Estimates, from a fitted model

# ML-estimated band gap [electronvolts]; ML-estimated enthalpy of formation [eV/atom]; ML-estimated melting temperature T_m [K]
SnSbTe3 = 0.40 -0.19 791
Na2.5K2.5HfAs3 = 1.18 -0.70 1116
Cd3Sb0.68P1.32 = 0.35 -0.16 952
Na2CdCl4 = 5.24 -1.80 782
LiNi0.3Pb0.7PO4 = 3.99 -2.23 1235
In2FeS1.55Se2.45 = 1.16 -0.64 1254
SrAg0.06Cu1.94GeSe4 (Ama2) = 1.84 -0.80 1125
BaTmO3 (R-3c) = 4.22 -3.40 2336
Cu1.6Cd0.125Zn1.125Sn0.98Se4 (I-4, #82) = 1.04 -0.52 1119
CaMg0.39Zn1.61N2 = 2.11 -0.68 1638
ScAs0.94P0.06O4 = 5.54 -2.63 1683
Ga0.9Zn0.1N = 3.17 -0.69 2122
Sr2MgFe2O6 (C2/m, #12) = 2.16 -2.54 1744
Sn3Cu2BaGe2Te8 = 0.49 -0.40 917
PLiO2 = 6.34 -2.33 810
Na0.2Li2Ag5.8SnO6 = 2.03 -0.95 1071
ZrAgCsS3 = 1.80 -1.39 1303
K0.8Rb0.2CdLa3S6 = 2.81 -2.05 1604
NaSn2Ni3S6 = 0.73 -0.59 1093
Cs7Ni2Cl11 = 2.70 -1.87 816
BaPdF4 = 3.14 -2.86 1176
CsPb2Cl2.7Br2.3 = 4.07 -1.40 734
Pt3NiSrO8 = 1.87 -1.17 1701
Cu1.5Ag0.5ZnSnSe4 = 0.98 -0.47 1082